crystal & symmetry & case & method & remark & result \\
\hline
lanthanum neptunium nitride La₂NpN₄ & Pbam, orthorhombic & - & ML-r2SCAN meta-GGA & - & ε_inf 8.3 \\
silver zirconium fluoride Ag₆ZrF₁₂ & R3̄, rhombohedral & - & ML-r2SCAN meta-GGA & - & heat of formation -1.97 eV per atom \\
Ca₂Si (001)/NSe₂ (100) [P2₁] heterojunction & - & - & ML-r²SCAN+rVV10 with HSE06 band edges & - & valence band offset (Ca₂Si relative to NSe₂) 0.94 eV \\
Ni(111) on LaInO3(010) (orthorhombic perovskite structure) & - & - & ML-r²SCAN+rVV10 with HSE06 band edges & - & φ_Bn 1.99 eV \\
C₁₃H₁₈N₄O₃Te & P1̄, triclinic & - & ML-r²SCAN+rVV10 & - & electron band mass 5.7 m_0 \\
interface between Co (0001) and RuO₂ (110) & - & - & ML-r²SCAN+rVV10 & this method failed a lab check & interfacial cleavage energy 2.59 J m-2 \\
CsTa9N6Se6 & P-31m & (0001) surface & an ML model of the study of adsorption in HSE06 (starting from r²SCAN's structures) & - & O adsorption energy (HSE06) 2.25 eV \\
ruthenium germanide Ru₂Ge₃ & Pbcn, orthorhombic & phosphorus substitutional on germanium & ML-r²SCAN with HSE06 band edges & further charges may be stable & donor level (1+/0) above E_v 0.86 eV \\
Sn₁₄GeRuC₁₆ & P3m1, trigonal & - & ML-r2SCAN meta-GGA & - & shear modulus G 99 GPa \\
Ba4AsGe & P4/mmm & - & ML-r²SCAN+rVV10 & - & estimated electronic band gap 0.00 eV \\
uranium silicide USi₂ & I4₁/amd, tetragonal & - & ML-r2SCAN meta-GGA & - & bulk modulus B 100 GPa \\
MoGaRh intermetallic & Cmc2₁, orthorhombic & - & ML-r2SCAN meta-GGA & - & Drude plasma energy ħΩ_p 3.72 eV \\